Compound; Symmetry; Method; Remark; Highest zone-center phonon [cm-1]
Mn3AlC; Pm-3m; ML-r2SCAN meta-GGA; without LO-TO splitting; 664
LiCrSi2O6 pyroxene; C2/c; ML-r2SCAN+U; without LO-TO splitting; 1095